In place of calculations or measurements, all entries below give a machine-learned model's estimate of what the named method would yield. Some random noise has been added.

If ML-estimated r2SCAN meta-GGA is used for Bi(0001) deposited over a sheet density of 5.3e14 C atoms per cm² on TiSi$_{2}$(010) (C49 type) (remark: not checked against measurements), the resulting film-substrate work of separation (including relaxation, with the impurity remaining on the surface where it is more stable) is 0.4 J/m^2.
For a system consisting of the interface between Ir(111) and wurtzite-type ZnO(10$\bar{1}$0) containing 5.0 atoms/nm² of N (remark: not checked against measurements), the ML-estimated r2SCAN meta-GGA interfacial work of separation (both surfaces relaxed, impurity retained by the one that binds it more strongly) is about 0.6 J/m^2.
The segregation energy per dopant atom for a substitutional N atom at the interface that Si(001) forms with a-Ba$_{0.8}$La$_{0.2}$O$_{1.1}$ (remark: an idealized interface; a learned potential made the glass), according to ML-estimated r2SCAN meta-GGA, is -2.4 eV.
We consider the Co interstitial at an interface site in the Ir$_{2}$Si/Si(111) stack (remark: an idealized interface), for which the ML-estimated r2SCAN meta-GGA interfacial segregation energy (energy at the preferred interface site, taking the semiconductor interior as zero) is -1.6 eV.
The bulk-to-interface segregation energy for Cu at an interstitial site at the plane of contact between BaGe$_{6}$ and Si(001) (remark: an idealized interface), according to ML-estimated r2SCAN meta-GGA, is -2.3 eV.
Next is C occupying one Si site at the interface of TiCr$_{2}$ (relaxed from COD 1525361) on Si(111) (remark: an idealized interface), where ML-estimated r2SCAN meta-GGA puts the bulk-to-interface segregation energy at -1.0 eV.
